Properties predicted by machine learning for possibly hypothetical materials.

crystal & symmetry & case & functional & energy to exchange two nearby atoms [eV] \\
\hline
LaScC2 & #6 & C and Sc on each other's sites, charge: 0 & ML-r²SCAN & 5.59 \\
LaInO3 (lanthanum indate) & #62 & La and In on each other's sites, charge: 0 & ML-r²SCAN & 1.89 \\
Mn4RhIr & P4/mmm & Mn and Rh on each other's sites, charge: 0 & ML-r²SCAN & 0.53 \\
Cu3PS4 (copper thiophosphate) & #31 & P and S on each other's sites, charge: 0 & ML-r²SCAN & 3.05 \\
Nb3Ni4RhAu6 & #12 & Au and Nb on each other's sites, charge: 0 & ML-r²SCAN & 1.11 \\
LaAgGa & P63/mmc & Ag and Ga on each other's sites, charge: 0 & ML-r²SCAN+rVV10 & 0.00 \\
TmAsS & Pnma & Tm and S on each other's sites, charge: 0 & ML-r²SCAN+rVV10 & 7.98 \\
Pt4Au5P & #38 & Pt and Au on each other's sites, charge: 0 & ML-r²SCAN & 0.15 \\
Mn2FeO4 & #166 & Fe and O on each other's sites, charge: 0 & ML-r²SCAN+U & 7.54 \\
NbTaP & #62 & Ta and Nb on each other's sites, charge: 0 & ML-r²SCAN & 0.39 \\
Y3Si3Tc4As9 & #2 & Tc and Si on each other's sites, charge: 0 & ML-r²SCAN & 3.00 \\
Gd16O23 & P1 & O and Gd on each other's sites, charge: 0 & ML-r²SCAN & 6.88 \\